Surrogate-model predictions

ML-r2SCAN+rVV10 run on InGaP2(001) [zincblende (100)]/Cu2HgGeS4(001) junction finished: ideal work of separation = 1.25 J m-2
ML-r2SCAN+rVV10 run on NbIr3(110)/ZrMo2(110) junction finished: ideal work of separation = 6.39 J m-2